Learned estimates of DFT results for real and hypothetical materials (not calculations)

ML-r2SCAN+rVV10 run on c-BN(110)/yttrium orthosilicate (20-1) interface (remark: this method failed a lab check) finished: W_sep = 1.30 J m⁻²
ML-r2SCAN with HSE06's shift run on amorphous Zr61Hf20Si16Ti3 oxide (remark: a learned potential made the glass; this method failed a lab check) finished: estimated Tauc-plot optical bandgap = 4.94 eV
ML-r²SCAN run on ZnBe4Te5 [Cmc2_1], (100) surface plane finished: IP = 5.59 eV
ML-HSE run on CsSiTe2 [I-42m] finished: estimated Eg = 2.37 eV
ML-r2SCAN with HSE06 band edges run on Sr2CdZnS4 [I-42m], Se on S's site, in the growth that favours it most (remark: further charges may be stable) finished: formation energy with the Fermi level at midgap = 0.29 eV
ML-r2SCAN+rVV10 run on a-Al0.67Ti0.21Pb0.12O1.545 (remark: a learned potential made the glass) finished: modulus of elasticity = 116 GPa
ML-HSE06, on the structure from r2SCAN run on RbLa3SbP2O13 [P-1] finished: high-frequency dielectric constant (HSE06) = 3.11
ML-r²SCAN run on AsNbO2F6 [P-1] finished: electronic part of the relative permittivity at the r²SCAN level = 2.37